crystal; method; remark; n-type Schottky barrier height [eV]
AuZn(110) contact to Ag2BaSnS4(001); ML-r2SCAN+rVV10 with HSE06 band edges; this method failed a lab check; 0.84
TiN(100) contact to orthorhombic MgCl2(100); ML-r2SCAN+rVV10 with HSE06 band edges; this method failed a lab check; 0.81